(221)-oriented orthorhombic FeGa5 surface (Cmmm) | ML-RPBE | OH adsorption energy (RPBE) -0.1 eV
(001)-oriented tetragonal HfVGa surface (I4/mmm) | ML-DFT (r2SCAN) | DFT-r2SCAN CO adsorption energy -2.0 eV
(001)-oriented monoclinic ThSe2S surface (P2_1/m) | an ML model of the study of adsorption in HSE06 (starting from r2SCAN's structures) | H adsorption energy (HSE06) 1.0 eV
(01-12)-oriented rhombohedral Au2Pd3 surface (R-3m) | ML-RPBE | DFT-RPBE adsorption energy E_ads of N 1.2 eV
(310)-oriented monoclinic LaIn2AlSe6 surface (C2/c) | an ML model of the study of adsorption in HSE06 (starting from r2SCAN's structures) | H adsorption energy (HSE06) 0.4 eV
NiTe (P63/mmc), (10-11) surface | ML-RPBE | DFT-RPBE adsorption energy E_ads of H 0.2 eV
(010)-oriented monoclinic Ta5MoN5 surface (C2/m) | ML-RPBE | DFT-RPBE adsorption energy E_ads of H -0.4 eV
(110)-oriented tetragonal La21Cu5Sn2S10 surface (I4mm) | an ML model of the study of adsorption in HSE06 (starting from r2SCAN's structures) | H adsorption energy (HSE06) -0.9 eV
Sr2PtGa7 (P-4m2), (100) surface | ML-RPBE | DFT-RPBE adsorption energy E_ads of H -0.2 eV
IrZn8Ga2 (C2/m), (110) surface | ML-RPBE | DFT-RPBE adsorption energy E_ads of N 0.9 eV
(116)-oriented tetragonal Li6AcAl3Hg3 surface (I4/mmm) | ML-DFT (r2SCAN) | DFT-r2SCAN CO adsorption energy -1.1 eV
(001)-oriented tetragonal Be3AlAu6 surface (P4_2/mmc) | ML-RPBE | DFT-RPBE adsorption energy E_ads of C 4.0 eV
(211)-oriented monoclinic Ni30OsSi9 surface (Cm) | ML-RPBE | DFT-RPBE adsorption energy E_ads of S -1.9 eV
(10-11)-oriented rhombohedral tin sesquiselenide surface (R-3) | ML-DFT (r2SCAN) | DFT-r2SCAN CO adsorption energy -0.3 eV
(100)-oriented cubic GdNi4In surface (F-43m) | ML-DFT (r2SCAN) | O adsorption energy (r2SCAN) -1.3 eV
(114)-oriented tetragonal Y2MgPt4Al3 surface (P-4m2) | ML-RPBE | DFT-RPBE adsorption energy E_ads of N -0.8 eV
(10-11)-oriented rhombohedral BaAgMg17 surface (R3m) | ML-RPBE | DFT-RPBE adsorption energy E_ads of H -0.2 eV
(11-21)-oriented hexagonal ZrLiGa surface (P-62m) | ML-RPBE | OH adsorption energy (RPBE) -2.1 eV
(021)-oriented orthorhombic Ca2GaGe3Ir5 surface (Cmme) | ML-DFT (r2SCAN) | S adsorption energy (r2SCAN) -2.2 eV
(104)-oriented orthorhombic Zr5OsIr2 surface (Amm2) | ML-DFT (r2SCAN) | O adsorption energy (r2SCAN) -3.1 eV
(11-2)-oriented monoclinic CaY3Cu12Pd8 surface (P2/m) | ML-DFT (r2SCAN) | H adsorption energy (r2SCAN) -0.6 eV
(0001)-oriented hexagonal Cu2GeO3 surface (P6_3/m) | an ML model of the study of adsorption in HSE06+D4 (starting from r2SCAN's structures) | adsorption energy E_ads of H2O calculated using HSE06 with the D4 dispersion correction -0.7 eV
(311)-oriented tetragonal CaTi2Rh3 surface (P4/mmm) | ML-RPBE | DFT-RPBE adsorption energy E_ads of O -2.1 eV
(001)-oriented orthorhombic Rh5AgMg6 surface (Pmmm) | an ML model of the study of adsorption in HSE06+D4 (starting from r2SCAN+rVV10's structures) | E_ads(O) from HSE06+D4 -0.2 eV
(010)-oriented orthorhombic CuV4Te8 surface (Fmm2) | ML-RPBE | DFT-RPBE adsorption energy E_ads of O 0.1 eV
Ag3Cu2Se4 (P-1), (110) surface | an ML model of the study of adsorption in HSE06 (starting from r2SCAN's structures) | ΔE_ads(CO) at the HSE06 level -0.3 eV
(010)-oriented orthorhombic SrMn4Be2O7 surface (I222) | an ML model of the study of adsorption in HSE06 (starting from r2SCAN's structures) | ΔE_ads(CO) at the HSE06 level -0.5 eV
(10-11)-oriented rhombohedral La2Cu17 surface (R-3m) | ML-RPBE | OOH adsorption energy (RPBE) 2.3 eV
(121)-oriented tetragonal mercuric oxide surface (P4_2/m) | an ML model of the study of adsorption in HSE06 (starting from r2SCAN's structures) | S adsorption energy (HSE06) 0.9 eV
(0001)-oriented trigonal Pd3SnTe5 surface (P31m) | ML-DFT (r2SCAN) | DFT-r2SCAN NH3 adsorption energy -0.6 eV
(20-21)-oriented hexagonal Ba3Ge4Ta6O26 surface (P-62m) | an ML model of the study of adsorption in HSE06 (starting from r2SCAN's structures) | ΔE_ads(OH) at the HSE06 level 0.8 eV
(10-10)-oriented trigonal Sr6La5Y5Ti2N6 surface (P-3m1) | an ML model of the study of adsorption in HSE06+D4 (starting from r2SCAN's structures) | adsorption energy E_ads of OH calculated using HSE06 with the D4 dispersion correction -2.7 eV